Rough figures, taken from calculations and perturbed at random

{"compound": "α-Al2O3", "space_group": "R-3c", "system": "nearest-neighbour configuration of La on the Al sublattice and a single Mg atom replacing Al", "method": "approximate HSE06", "remark": "the host may rearrange around La_Al–Mg_Al(+1)", "+2/+1 charge-state transition energy above the VBM [eV]": -0.07}